ML-DFT (r2SCAN) gives the TaBa–amorphous HfO2 interface (remark: a learned potential made the glass) an unrelaxed work of separation of 2.30 J/m^2.
an ML model of a dielectric-dependent hybrid + spin-orbit coupling gives the interface of Ba0.5Ca0.5Zr0.75Sn0.25O3 with NaTa0.5Sb0.5O3 grown on Ba0.5Pb0.5TiO3(001) (remark: this method failed a lab check) a barrier height for holes going from the first layer to the second layer of 0.01 eV.
ML-r2SCAN+rVV10 with HSE06 band edges predicts that WO3(−101) with a Ni(001) overlayer has an electron barrier height of 0.01 eV.
ML-r2SCAN+rVV10 predicts that a (100)-oriented surface of AgCrSnSe3 in #63 (from the bulk band edges) has an ionization potential (IP) of 5.11 eV.
ML-r2SCAN+rVV10 gives Ti3AlN(100) (Pm-3m) covered by TaP(101) (I41md) (remark: this method failed a lab check) a W_sep of 3.56 J/m^2.
an ML model of the study of adsorption in HSE06 (starting from r2SCAN's structures) gives a (110)-oriented surface of CuPdIrS4 in #74 an E_ads of NH3 (HSE06) of -1.16 eV.
ML-DFT (r2SCAN) gives CaZn in #139 a bare plasma frequency ωpl of 5.42 eV.
ML-hybrid DFT (HSE06) predicts that a (001)-oriented surface of AgPdTeO6 in #15 (from the bulk band edges) has an ionization potential (IP) of 7.62 eV.
ML-r2SCAN+rVV10 gives Be4AsPI2 in #121 a hole effective mass mh* of 0.55 m_e.
ML-hybrid DFT (HSE06) gives GdMgZnNbN4 in #144 a predicted E_gap of 3.31 eV.
ML-DFT (r2SCAN) predicts that SrYBTiO6 in #4 has a formation enthalpy of -3.36 eV/atom.
ML-DFT (r2SCAN) predicts that amorphous Mo92B8 oxynitride with 71% N (remark: a learned potential made the glass) has a dielectric constant κ (static) of 21.8.
ML-r2SCAN+U predicts that Fe2(VO4)Cl in #15 has a hole effective mass mh* of 12.7 m_e.
ML-hybrid DFT (HSE06) gives W at the As position in Ba2SrAs2 in #36 (remark: further charges may be stable) a (+1/0) donor level above the valence band of 0.68 eV.
ML-DFT (r2SCAN) gives AlP(001) with an IrTe2 overlayer an interface energy per unit area of 0.76 J/m^2.
ML-r2SCAN+rVV10 with HSE06 band edges gives H in an interstitial position in Sc2Te2S in #166 (at the chemical potential limit most favorable to the defect) (remark: further charges may be stable) a defect formation energy with EF halfway between the VBM and CBM of 1.48 eV.
ML-r2SCAN+U gives Zn2CoO4 in #91 a hole effective mass mh* of 3.6 m_e.
ML-DFT (r2SCAN) predicts that TiPd3In2 in I-42m has an intrinsic resistivity at 300 K of 50 micro-ohm cm.
ML-r2SCAN+rVV10 predicts that MoB2(01−12) with a TiN(001) overlayer (remark: this method failed a lab check) has a W_sep of 2.34 J/m^2.
ML-HSE06 + spin-orbit coupling gives MgS0.125Se0.875/AlP0.4375Sb0.5625 on GaAs(001) (remark: this method failed a lab check) a barrier height for holes going from the first layer to the second layer of -2.12 eV.
ML-RPBE predicts that a (11-4)-oriented surface of Ti8Mo2Mn in #12 has an E_ads(C) from RPBE of 0.35 eV.
ML-DFT (r2SCAN) gives the (Sn_Si + Si_Sn) defect complex in Sn7Si25 in #1 (charge: 0) a formation energy of a close antisite pair of 0.00 eV.
ML-HSE06 + spin-orbit coupling predicts that the interface of AlInAs (Al content 93.75%) with GaSb grown on Al0.125Ga0.875Sb(001) (remark: this method failed a lab check) has a barrier height for holes going from the first layer to the second layer of -0.79 eV.
ML-hybrid DFT (HSE06) predicts that SiRaF6 in #225 has a predicted E_gap of 9.26 eV.